Estimates for ideal, clean interfaces

Compound  Method  Remark  Work of separation [J m-2]
film of Sr₂Nb₅O₉ (001) (P4/mmm) on Pt₂B (101̄0) (P6₃/mmc)  ML-estimated r2SCAN+rVV10  -  1.86
Cmcm InI(001) on P63/mmc BaAgSb(10-12)  ML-estimated r2SCAN+rVV10  -  0.82
Ni (111)/Ti₂N (101) (anti-rutile type)  ML-estimated r2SCAN+rVV10  this method has passed no lab check, and failed one on pairs that react  3.57
film of Sm (0001) (P6₃/mmc) on WTe₂ (001) (Pmn2₁)  ML-estimated r2SCAN+rVV10  -  1.75